Estimates for ideal, clean interfaces

With ML-r2SCAN+rVV10, we obtain for a MnSb(10-10)/KH(100) stack (remark: this method failed a lab check: work of separation) an interface separation energy of 0.46 J/m².